# A fitted model's guesses for known or invented materials (not simulated directly)

ML-r2SCAN run on V3Cu9Hg2F24 (C2/m, monoclinic) finished: F_vib including zero-point energy at 600 K = -120 meV atom⁻¹
ML-r²SCAN+rVV10 run on Ga3SbAs2 (C2) finished: mh* along c = 0.33 mₑ
ML-r²SCAN, against HSE06's band edges run on Sr2PtHfO6 (P2_1/c, monoclinic), Na atom occupying a Sr lattice site (Na_Sr) finished: deepest defect transition level, from the nearer of the VBM and CBM = 0.475 eV
ML-r2SCAN run on HfCo3Si2 (P-3m1) finished: normalized volume derivative of the magnetic moment, (V/M)(dM/dV) = 1.78
ML-r2SCAN run on YNi (Pnma, orthorhombic), neutral Ni vacancy defect (Vac_Ni), Ni-rich conditions finished: E_f (unrelaxed) = 1.09 eV
ML-r²SCAN+rVV10 run on orthorhombic LaYO3(100)/tetragonal Bi2O2Se(103) finished: potential step due to the interface dipole = -0.68 eV
ML-r2SCAN run on Ba2AuRh5 (Cmcm, orthorhombic) finished: plasmonic figure of merit −ε′/ε″ at 633 nm = 0.20
ML-r²SCAN with HSE06 band edges run on beta-AlF3, Cl atom occupying a F lattice site (Cl_F), at the allowed chemical potentials that minimize its formation energy (remark: further charges may be stable) finished: E_f(q = +2, EF = E_VBM) = -2.35 eV
ML-r²SCAN+rVV10 run on Hf5Te2As2Pt17 (Pmma) finished: mean atomic volume = 17.8 A^3/atom
ML-r²SCAN+rVV10 shifted to the HSE06 gap run on C18H8F16I2N4 (P-1) finished: photon energy at which the direct absorption coefficient reaches 1 μm⁻¹ = 3.15 eV
ML-r²SCAN+rVV10 run on Hf2SnSi4 (P21212) finished: reflectance (λ = 550 nm) = 53.7 %
ML-r2SCAN run on LuYN2 (R-3m) finished: mean atomic volume = 14.1 A^3/atom